La2YbO4Br (P4/mmm, No. 123) by ML-r2SCAN => elastic stiffness constant C44 25.3 GPa